Surrogate-model predictions

At the ML-estimated r2SCAN+rVV10 level, strontium hafnate (001) [Pnma] covered by potassium telluride (110) [Fm$\bar{3}$m] shows a work of separation of 0.77 J/m².

At the ML-estimated r2SCAN+rVV10 level, LaAsTe(001) [Pnma] covered by tantalum disulfide (0001) [P6$_{3}$/mmc] (remark: this method failed a lab check: work of separation) shows a work of separation of 0.81 J/m².

At the ML-estimated r2SCAN+rVV10 level, silver thiophosphate (010) [Pmn2$_{1}$] covered by barium hydride (100) [Pnma] shows a work of separation of 0.91 J/m².

At the ML-estimated r2SCAN+rVV10 level, titanium aluminum carbide 312 (0001) [P6$_{3}$/mmc] covered by LaNi$_{2}$(111) [Fd$\bar{3}$m] shows a work of separation of 2.94 J/m².

According to ML-estimated r2SCAN+rVV10, La(111) on ZrSi(111) (FeB structure) (remark: this method has passed no lab check, and failed one on pairs that react) has a work of separation of 2.35 J/m².

At the ML-estimated r2SCAN+rVV10 level, germanium dioxide (10$\bar{1}$0) [P3$_{1}$21] covered by tungsten(110) [Im$\bar{3}$m] (remark: this method failed a lab check: work of separation) shows a work of separation of 3.35 J/m².

According to ML-estimated r2SCAN+rVV10, CaZn$_{2}$P$_{2}$(0001) [P$\bar{3}$m1] covered by indium nitride (0001)A [P6$_{3}$mc] has a work of separation of 1.9 J/m².

According to ML-estimated r2SCAN+rVV10, nickel nitride (10$\bar{1}$1) [P6$_{3}$22] covered by AuSn(0001) [P6$_{3}$/mmc] has a work of separation of 3.2 J/m².

According to ML-estimated r2SCAN+rVV10, Zr$_{3}$O(10$\bar{1}$1) [R$\bar{3}$c] covered by holmium(10$\bar{1}$0) [P6$_{3}$/mmc] has a work of separation of 3.12 J/m².

At the ML-estimated r2SCAN+rVV10 level, platinum(110) [Fm$\bar{3}$m] covered by thorium(111) [Fm$\bar{3}$m] shows a work of separation of 5.6 J/m².

According to ML-estimated r2SCAN+rVV10, In$_{6}$WO$_{12}$(0001) [R$\bar{3}$] covered by ZrIr$_{3}$(111) [Pm$\bar{3}$m] (remark: this method failed a lab check: work of separation) has a work of separation of 1.87 J/m².

At the ML-estimated r2SCAN+rVV10 level, neodymium monosulfide (100) [Fm$\bar{3}$m] covered by manganese aluminum (001) [P4/mmm] shows a work of separation of 2.06 J/m².

At the ML-estimated r2SCAN+rVV10 level, sodium chloride (100) [Fm$\bar{3}$m] covered by ScPd$_{3}$(111) [Pm$\bar{3}$m] (remark: this method failed a lab check: work of separation) shows a work of separation of 0.59 J/m².

At the ML-estimated r2SCAN+rVV10 level, gallium arsenate (0001) [P3$_{1}$21] covered by platinum diselenide (0001) [P$\bar{3}$m1] (remark: this method failed a lab check: work of separation) shows a work of separation of 0.44 J/m².

According to ML-estimated r2SCAN+rVV10, Pnma PdGe(101) on Pnma PtSi(101) has a work of separation of 3.16 J/m².

At the ML-estimated r2SCAN+rVV10 level, iron disulfide (100) [Pa$\bar{3}$] covered by calcium titanate (010) [Pnma] shows a work of separation of 0.86 J/m².

At the ML-estimated r2SCAN+rVV10 level, sodium yttrium sulfide (10$\bar{1}$4) [R$\bar{3}$m] covered by germanium dioxide (100) [P4$_{2}$/mnm] shows a work of separation of 0.41 J/m².

At the ML-estimated r2SCAN+rVV10 level, R-3m RbSmS2(0001) on R-3m RbTbSe2(11-20) shows a work of separation of 0.42 J/m².

According to ML-estimated r2SCAN+rVV10, Rb$_{2}$CaH$_{4}$(001) [I4/mmm] covered by tungsten(110) [Im$\bar{3}$m] (remark: this method failed a lab check: work of separation) has a work of separation of 0.66 J/m².

According to ML-estimated r2SCAN+rVV10, Ta(110) on BN(110) (zinc blende structure) (remark: this method failed its lab check) has a work of separation of 3 J/m².

At the ML-estimated r2SCAN+rVV10 level, Zr$_{3}$Te(100) [I$\bar{4}$] covered by Ba$_{2}$Nb$_{5}$O$_{9}$(001) [P4/mmm] shows a work of separation of 2.2 J/m².

At the ML-estimated r2SCAN+rVV10 level, Os(0001) on Al2O3(11−20) (corundum structure) (remark: this method failed a lab check: a work of adhesion's change between two substrates) shows a work of separation of 1.51 J/m².

According to ML-estimated r2SCAN+rVV10, cobalt disilicide (110) [Fm$\bar{3}$m] covered by LaZn$_{5}$(0001) [P6/mmm] has a work of separation of 2.7 J/m².

According to ML-estimated r2SCAN+rVV10, tantalum arsenide (001) [I4$_{1}$md] covered by ruthenium diboride (001) [Pmmn] has a work of separation of 4.61 J/m².